| Formula | Symmetry | Case | Functional | Ionization potential (IP) [eV] |
|---|---|---|---|---|
| Ba2TiS4 | Pnma | (100) surface, from the bulk band edges | ML-HSE06 hybrid DFT | 5.56 |
| LiSiBS4(100) surface | I-4, tetragonal | from the bulk band edges | ML-r2SCAN+rVV10 | 7.10 |
| Rb2CdH4 | Pnma | (001) surface, from the bulk band edges | ML-HSE06 hybrid DFT | 4.91 |
| wurtzite-derived Mg2PN3(100) surface | - | from the bulk band edges | ML-r2SCAN meta-GGA | 3.72 |